Surrogate-model predictions

Compound  Symmetry  System  Functional  Remark  Result
cubic BN  -  As substituting for N next to a C atom occupying a N site  estimated HSE06  -  Fermi-level-dependent binding energy at mid-gap -0.15 eV
silicon  -  +2 state of Sr_Si + V_Si complex  surrogate HSE06  -  energy barrier for diffusion (excluding formation) 2.42 eV
HfO2  -  +6 state of Te in interstitial configuration, polar orthorhombic  surrogate HSE06  -  migration enthalpy 2.94 eV
rock-salt MgO  -  As_Mg-Ba_Mg pair  estimated HSE06  -  pair binding energy for a Fermi level at the valence band's top -0.29 eV
α-Al2O3  -  complex of the Fe-on-Al substitution and Fe at a site normally held by Al at nearest-neighbour separation  estimated HSE06  shallow levels aren't counted  +1/0 charge-state transition energy above the VBM 1.07 eV
HfZrO4  Pc  Se replacing an O atom paired with the O vacancy, an ordered alloy  surrogate HSE06  shallow levels aren't counted  +4/+2 level relative to the VBM 1.53 eV
monoclinic ZrO2  -  Al on the Zr site next to Si substituting for Zr  ML-HSE06  -  fixed-charge binding energy for Al_Zr(+1) + Si_Zr(+1) → Al_Zr–Si_Zr(+2) 0.7 eV
wurtzite ZnO  -  V_O-Cu_i complex  ML-estimated HSE06  -  complex binding energy, v_O(0) + Cu_i(+1) → v_O–Cu_i(+1) 0.67 eV